# A fitted model's guesses (not simulated directly)

Q: What does ML-r2SCAN meta-GGA give for BaY2SnSe6 [Pnnm]?
A: The direction-averaged phonon thermal conductivity of the isotopically pure crystal at 300 K from the Boltzmann transport equation with r2SCAN is 1.16 W m⁻¹ K⁻¹.

Task: estimate the ML model of a dielectric-dependent hybrid with spin–orbit coupling result for the Ba0.5Ca0.5ZrO3/BaGeO3 interface (substrate: SrHf0.75Ti0.25O3(001)) (remark: this method failed a lab check).
Answer: CBO (second layer relative to the first layer) -3.19 eV

Task: estimate the ML-r2SCAN meta-GGA result for orthorhombic LiSr2C3H [C2221, #20].
Answer: effective hole mass 0.77 mₑ

Task: estimate the ML-r2SCAN meta-GGA result for orthorhombic Ca2MnO5Zn [Ima2, #46].
Answer: ε_inf 5.35

Task: estimate the ML-r2SCAN meta-GGA result for cubic AcPd6(110) surface [Pm-3m, #221].
Answer: WF 4.07 eV

Task: estimate the ML-r2SCAN+rVV10 result for triclinic AlAsGa2In2MgS6 [P1, #1].
Answer: rigidity modulus 21.0 GPa

Task: estimate the ML-r2SCAN with HSE06's shift result for a-GeAsSe (atomic ratio Ge:As:Se = 29:37:34) (remark: a learned potential made the glass; this method failed a lab check).
Answer: predicted Tauc band gap 0.97 eV

Task: estimate the ML-HSE06 hybrid DFT result for triclinic Ba6O24P2V4Zn3 [P-1, #2].
Answer: predicted band gap E_g 4.92 eV

Task: estimate the ML-r2SCAN meta-GGA result for a neutral Pt vacancy in LiPtNb [P63mc] (Pt-rich).
Answer: formation energy 3.47 eV

Task: estimate the ML-HSE06 with spin–orbit coupling result for the InAsP (P content 87.5%)/MgSeTe (Te content 12.5%) interface (substrate: InP(001)) (remark: this method failed a lab check).
Answer: VBO (first layer relative to the second layer) 0.94 eV

Q: What does ML-r2SCAN meta-GGA give for orthorhombic BIr5Pt5RhW4 [Amm2, #38]?
A: The rigidity modulus is 145 GPa.

Task: estimate the ML-r2SCAN meta-GGA result for monoclinic Ag2C2O4Br8·3H2O [C2, #5].
Answer: static ε_r 8.2

Task: estimate the ML-r2SCAN meta-GGA result for InP(100) with a Ca5Au3 overlayer.
Answer: specific interfacial energy -0.94 J/m2

Task: estimate the ML-r2SCAN meta-GGA result for tetragonal SiSn2Y(110) surface [I-4m2, #119].
Answer: γ_surf 0.63 J/m2

Task: estimate the ML-r2SCAN with HSE06 band edges result for F-terminated diamond(111) with a LaSi overlayer (remark: this method failed a lab check).
Answer: electron barrier height 0.36 eV

Task: estimate the ML-r2SCAN with HSE06 band edges result for N(S) in orthorhombic AsMg3S4 [Pmn21, #31] (in the growth that favours it most) (remark: further charges may be stable).
Answer: formation energy ΔE_f with the Fermi level at the center of the bandgap 2.33 eV

Q: What does ML-r2SCAN+U give for K3Yb3H4O8 [I-42d] (at 300 K)?
A: The isotope-pure lattice thermal conductivity (LTC) is 2.04 W m⁻¹ K⁻¹.

Q: What does ML-r2SCAN+rVV10 give for YSe(100) (Fm-3m) on top of Sn(110) (I41/amd) (remark: this method failed a lab check)?
A: The work of separation (WoS) is 1.26 J/m2.

Q: What does ML-r2SCAN meta-GGA give for orthorhombic HgMg2Se3 [Cmc21, #36]?
A: The static ε_r is 9.7.

Task: estimate the ML-r2SCAN meta-GGA result for tetragonal Ge2Rh2Sr [I4/mmm, #139].
Answer: room-temperature resistivity 15.6 uOhm cm

Q: What does ML-r2SCAN+rVV10 give for SnO2(110) (rutile structure) covered by V(110) (remark: this method failed a lab check)?
A: The interfacial cleavage energy is 3.94 J/m2.

Q: What does ML-r2SCAN+rVV10 give for a-P21.8Li19.3O48.3N10.6 (remark: a learned potential made the glass)?
A: The per-atom formation energy is -2.22 eV/atom.

Q: What does ML-r2SCAN meta-GGA give for triclinic C9H10ClF2NPd [P-1, #2] (remark: without LO-TO splitting)?
A: The highest optical phonon frequency at Γ is 3133 cm-1.

Task: estimate the ML-r2SCAN meta-GGA result for SrRh2Ta3 [P6/mmm].
Answer: ω_p 3.96 eV